Estimates for ideal, clean interfaces

With ML-predicted r2SCAN+rVV10, we obtain for F-43m SiC(111)B on C2/m MnPS3(001) a work of separation of 0.8 J m-2.
With ML-predicted r2SCAN+rVV10, we obtain for P63mc ZnO(10-10) on P21/m TiS3(10-1) a work of separation of 0.7 J m-2.
Calculations on P63/mmc Ti(0001) on Fm-3m La(100) with ML-predicted r2SCAN+rVV10 yield a work of separation of 2.7 J m-2.
With ML-predicted r2SCAN+rVV10, we obtain for a film of tetragonal WSi<sub>2</sub> (110) on rhombohedral Ca<sub>2</sub>AsI (0001) (remark: this method failed a lab check: work of separation) a work of separation of 0.6 J m-2.